Machine-learning estimates, not calculations

{"formula": "Al2O3", "sg": "C2/m", "case": "Li migration by the vacancy mechanism, θ-phase, on Al's site, paired with a vacancy of Al, charge -5", "xc": "ML-r2SCAN", "migration barrier [eV]": 2.22}
{"formula": "HfO2", "sg": "Pca21", "case": "Re migration by the interstitial mechanism, polar orthorhombic, charge +1", "xc": "ML-estimated r2SCAN", "migration barrier [eV]": 2.67}
{"formula": "tetragonal O2Zr", "sg": "P42/nmc", "case": "migration of the Ga_Zr–v_Zr pair, charge state -5", "xc": "ML-predicted HSE06", "migration barrier [eV]": 2.63}
{"formula": "3C-CSi", "sg": "F-43m", "case": "Ta hopping between interstitial positions, charge state 0", "xc": "ML-HSE06", "migration barrier [eV]": 1.86}
{"formula": "C", "sg": "Fd-3m", "case": "Se migration by the vacancy mechanism, diamond-cubic, on C's site, paired with a vacancy of C, charge -2", "xc": "ML-estimated r2SCAN", "migration barrier [eV]": 8.85}